Surrogate-model predictions

## Ti₂AlC(0001)/ZrGe(001) interface
ML-predicted r2SCAN+rVV10 results
ideal work of separation (W_sep): 3.6 J/m^2

## YSe(100)/Sc₅Si₃(0001) interface
ML-predicted r2SCAN+rVV10 results
ideal work of separation (W_sep): 1.5 J/m^2

## Zn₂SnO₄(010) [spinel (110)]/MgRh₂O₄(110) interface
ML-predicted r2SCAN+rVV10 results
ideal work of separation (W_sep): 2.9 J/m^2

## ZrNi₃(0001)/YNiSb(100) interface
ML-predicted r2SCAN+rVV10 results
remark: this method failed a lab check: work of separation
ideal work of separation (W_sep): 2.6 J/m^2